Q: What does ML-LDA give for ZrY2Si2Se [C222_1]?
A: The formation enthalpy is -1.21 eV per atom.

Task: estimate the ML-r²SCAN result for Hf2LaN3 [P-3m1].
Answer: formation enthalpy -1.83 eV per atom